Rough figures, taken from calculations and perturbed at random.

What does approximate r2SCAN+rVV10 give for the work of separation of CaO(100) on top of rhombohedral GeTe(11-20)? 0.7 J/m².
Note that the approximate r2SCAN meta-GGA transition level above valence band (+4/+3) for the N_O-Y_Zr complex in hafnium zirconate (Pc, alloy with ordered site occupancy) (remark: the host may rearrange around N_O–Y_Zr(+4); N_O–Y_Zr(+4) may not be converged) is 0.7 eV.
Within the approximate r2SCAN (VASP, relaxed, k points: 4) approximation, the segregation energy from the bulk for As substituting for Si in plane 5 (site 1, 4 Si neighbors) at the a-Ti0.50Si0.50/Si interface, sample 3 takes the value -0.1 eV.
Result for a vertical MoxW1−xTe2 (x = 0.5)/MoTe2 heterostructure of monolayers (remark: this method failed a lab check: barrier for holes), approximate r2SCAN+rVV10 with HSE06 band edges level, hole barrier from the lower sheet into the upper: about 0.3 eV.
Estimated work of separation for CsICl2(01-12) on top of OsAs2(001) (approximate r2SCAN+rVV10): 1.40 J/m².
Going by approximate r2SCAN meta-GGA, the upper bound on the migration barrier (in all three dimensions) for In migration by the interstitial mechanism in ZrSiO4 (I41/amd, zircon-type, charge +3) should be about 1.62 eV.
The approximate r2SCAN meta-GGA number for the solute-vacancy binding energy (positive if they attract) of Au-vacancy-assisted migration of Au-site Nb in gold is about 0.11 eV.
For the work of separation for Pnma Sb2S3(100) on Cmcm Sr2Ta2O7(010), the approximate r2SCAN+rVV10 value is about 0.62 J/m².
For a system consisting of Ge on Y's site next to a vacancy of Y in cubic Y2O3 (Ia-3) (remark: Ge_Y–v_Y(-4) may not be converged), the approximate r2SCAN meta-GGA metastable transition level above valence band (-3/-4) is 3.37 eV.
The predicted binding energy (positive if they attract) (N_O(+7) + H_i(+1) → N_O–H_i(+8)) for N on O's site next to interstitial H in anatase TiO2 (I41/amd) (remark: the host may rearrange around N_O–H_i(+8); N_O–H_i(+8) may not be converged; the host may rearrange around N_O(+7); N_O(+7) may not be converged), using approximate r2SCAN meta-GGA, is about -0.27 eV.
For the transition level below conduction band (+1/-1) of Sn on Ga's site next to a vacancy of O in beta-Ga2O3 (C2/m) (remark: at or just beyond a band edge in HSE06), approximate HSE06 hybrid DFT yields about -0.1 eV.
Note that the approximate r2SCAN meta-GGA transition level above valence band (-1/-2) for Au on Si's site next to P on Si's site in diamond cubic Si (Fd-3m) (remark: at or just beyond a band edge in HSE06) is 1.02 eV.
With exchange and correlation described by approximate r2SCAN+rVV10 with HSE06 band edges, the valence offset (film less substrate) for Fm-3m Rb2PbCl6(111) on Cmcm CaSO4(100) is 0.32 eV.
Note on the Na_Mg-Sc_Mg complex in magnesium monoxide (remark: at or just beyond a band edge in HSE06): transition level above valence band (0/-1) with approximate r2SCAN meta-GGA is 6.1 eV.
